In place of calculations or measurements, all entries below give a machine-learned model's estimate of what the named method would yield. Some random noise has been added.

Estimated binding energy (drop in energy from two distant neutral defects to one neutral pair) for one Si atom in place of a host F atom immediately neighbouring one Mo atom in an interstitial position in fluorite CaF2 (estimated HSE06): 4.1 eV.
The defect binding energy (pair and separate parts all uncharged, positive means bound) that estimated HSE06 assigns to substitutional P on the S site immediately neighbouring one Sc atom in place of a host W atom in monolayer WS2 is about 1.0 eV.
The table lists the estimated HSE06 complex binding energy (sum of the two neutral formation energies minus that of the neutral pair) for rutile TiO2 containing substitutional Fe on the Ti site and interstitial B as nearest neighbours as 3.8 eV.
The association energy (energy released on pairing, with all species neutral) for a pair of adjacent defects in bulk 2H-WSe2 comprising W at an interstitial site and F occupying one Se site, according to estimated HSE06, is 2.3 eV.
